In0.125Ga0.875As0.25Sb0.75–InxAl1−xP (x = 0.5) heterointerface (substrate: GaSb(001))
functional: ML-HSE06 with spin–orbit coupling
remark: this method failed a lab check
electron barrier from the first layer into the second: 0.17 eV